Machine-learning estimates for real and hypothetical materials:

Q: What does ML-DFT-r2SCAN give for LiInPdS4 (Imma)?
A: The electron effective mass is 0.50 electron masses.

Q: What does ML-DFT-r2SCAN give for La2YZn4Cu12 (I4/mmm)?
A: The plasma frequency is 4.19 eV.

Q: What does ML-r2SCAN with HSE06 band edges give for $\mathrm{V_{O}}$ in HfBaGeO$_{5}$ (C2/c) (in the growth environment that most promotes this defect) (remark: further charges may be stable)?
A: The formation energy with Fermi level in mid gap is 1.07 eV.

Q: What does ML-HSE06 with spin–orbit coupling give for the interface of In$_{0.125}$Al$_{0.4375}$Ga$_{0.4375}$Sb with In$_{0.375}$Ga$_{0.625}$As$_{0.3125}$Sb$_{0.6875}$ (substrate: AlSb(001)) (remark: this method failed a lab check)?
A: The electron barrier from the first layer into the second is -0.79 eV.

Task: estimate the ML-DFT-r2SCAN result for a La gate electrode on ZrO$_{2}$, with 7 O/nm² at the interface (remark: a learned potential made the glass; this method failed a lab check).
Answer: effective work function 3.54 eV

Q: What does ML-r2SCAN+rVV10 give for a-Ti$_{0.66}$Ga$_{0.17}$In$_{0.13}$Sn$_{0.04}$O$_{1.85}$ (remark: a learned potential made the glass)?
A: The Young's modulus is 120 GPa.

Q: What does ML-r2SCAN+rVV10 with HSE06 band edges give for Si on N's site in Li(NH3)BH4 (Pnma) (remark: further charges may be stable)?
A: The transition level above valence band (0/-1) is 5.12 eV.

Task: estimate the ML-DFT-HSE06 result for lanthanum oxyfluoride(100) surface (P4/nmm) (from the bulk band edges).
Answer: ionization energy 5.88 eV

Q: What does ML-HSE06 on a learned potential's paths give for migration of the O vacancy in LuAP (Pnma) (ion charge: -2, path: the easiest)?
A: The migration barrier is 0.74 eV.

Q: What does ML-DFT-r2SCAN give for Rh$_{2}$PtIrBa$_{2}$ (P2$_{1}$)?
A: The bulk modulus is 102 GPa.

Q: What does ML-HSE06 with spin–orbit coupling give for the interface of InAs with In$_{0.125}$Ga$_{0.875}$As$_{0.25}$Sb$_{0.75}$ (substrate: In$_{0.9375}$Al$_{0.0625}$As(001)) (remark: this method failed a lab check)?
A: The electron barrier from the first layer into the second is 0.60 eV.

Task: estimate the ML-r2SCAN and r2SCAN+rVV10 result for TiSc$_{4}$Ca$_{4}$Te$_{8}$Se$_{4}$ (P1).
Answer: electronic permittivity 9.5

Q: What does ML-DFT-r2SCAN give for InHf$_{4}$B (P1)?
A: The estimated band gap is 0.00 eV.

Q: What does ML-r2SCAN+rVV10 give for VTa$_{2}$TiC$_{4}$ (Cc)?
A: The formation energy is -0.78 eV per atom.

Task: estimate the ML-DFT-r2SCAN result for SnBeAg$_{2}$S$_{4}$ (I-4).
Answer: electronic permittivity 6.66

Task: estimate the ML-DFT-r2SCAN result for Be$_{2}$Ni$_{5}$Ta (Cmmm).
Answer: estimated band gap 0.00 eV